Properties predicted by machine learning for materials that may not exist (not calculations).

At the ML-DFT-r2SCAN level, Ag2HfTeO6 in Pmmm, #47 shows an electronic permittivity by r2SCAN of 4.70.
According to ML-DFT-r2SCAN, VPO4 in P2_1/c, #14 (remark: without LO-TO splitting) has a highest zone-center phonon of 1170 cm⁻¹.
At the ML-r2SCAN+U level, lithium chromium oxide (LiCrO2) in R-3m, #166 (remark: without LO-TO splitting) shows a highest zone-center phonon of 603 cm⁻¹.
At the ML-r2SCAN+rVV10 level, bilayer CaHI (remark: this method failed a lab check) shows a work of separation of 0.229 J/m².
At the ML-r2SCAN+rVV10 level, Ba2Ge3S9 in I4_1/a, #88 shows an electron effective mass of 1.42 electron masses.
At the ML-DFT-r2SCAN level, CaGeIr in Pmna, #53 shows a shear modulus of 52 GPa.
According to ML-DFT-r2SCAN, Y5Hf7Ag3Hg9Pd12 in P1, #1 has a bulk modulus of 116 GPa.
At the ML-DFT-r2SCAN level, ThAsI in R-3m, #166 shows an estimated band gap of 1.32 eV.
According to ML-r2SCAN on a learned potential's paths, Ru diffusion via vacancies in intermetallic Sc10NbCu2Ru7 in F-43m, #216 (path: the easiest) has a migration barrier of 2.29 eV.
According to ML-r2SCAN+rVV10, (NH4)2PtCl6 in Fm-3m has an electron effective mass of 0.63 electron masses.
According to ML-DFT-r2SCAN, thallium indium gallium selenide (TlIn2GaSe4) in I222, #23 has a hole mass of 0.47 m_e.
According to ML-r2SCAN+rVV10 with HSE06 band edges, the Os(0001)/Y2SiO5(−111) (X2 oxyorthosilicate structure) interface has an electron barrier of 3.27 eV.